Learned estimates of DFT results

[ML-r2SCAN+rVV10] Mg(0001) on LiTaO3(11−20) (lithium niobate structure) (remark: this method failed a lab check): work of separation = 1.04 J/m^2
[ML-r2SCAN+rVV10] Sc(0001) in contact with SiO2(101) (α-cristobalite structure) (remark: this method failed a lab check): work of separation = 0.73 J/m^2
[ML-r2SCAN+rVV10] Ce(111) in contact with MgSiN2(100) (β-NaFeO2 structure) (remark: this method failed a lab check): work of separation = 2.53 J/m^2
[ML-r2SCAN+rVV10] V(110) in contact with Mo-terminated Mo3Si(110) (A15 structure) (remark: this method failed a lab check): work of separation = 5.05 J/m^2